Estimates for ideal, clean interfaces

{"formula": "hexagonal Ti5Si3 (10-10)/hexagonal WB2 (0001)", "xc": "estimated r²SCAN+rVV10", "work per unit area to separate the interface into two free surfaces [J m-2]": 5.34}
{"formula": "cubic LaTe (100)/trigonal HfSe2 (0001)", "xc": "estimated r²SCAN+rVV10", "remark": "this method failed a lab check: work of separation", "work per unit area to separate the interface into two free surfaces [J m-2]": 1.01}
{"formula": "tetragonal PdHg (111)/hexagonal Ti (0001)", "xc": "estimated r²SCAN+rVV10", "work per unit area to separate the interface into two free surfaces [J m-2]": 3.79}
{"formula": "Fm-3m Au(100) on P42/m PdS(100)", "xc": "estimated r²SCAN+rVV10", "remark": "this method failed a lab check: work of separation", "work per unit area to separate the interface into two free surfaces [J m-2]": 1.49}